Calculated results with some random noise added

Within approximate HSE, Ga on Al's site next to a vacancy of Al in α-Al2O3 (R-3c) (remark: Ga_Al–v_Al can rearrange into a lower defect; v_Al can rearrange into a lower defect) is found to have a binding energy (positive if they attract) (between neutral defects) of -0.58 eV.

Ge_Ga-H_i in gallium(III) nitride was studied in approximate HSE, where its binding energy (positive if they attract) (Ge_Ga(+1) + H_i(-1) → Ge_Ga–H_i(0)) equals 0.45 eV.

Within approximate HSE, V_O-V_O in C-type scandium(III) oxide is found to have a binding energy (positive if they attract) (Fermi level at the host's own trapped hole's level) of -0.7 eV.

Ge_Al-V_Al in aluminium nitride was studied in approximate HSE (remark: v_Al can rearrange into a lower defect), where its binding energy (positive if they attract) (between neutral defects) equals 4.23 eV.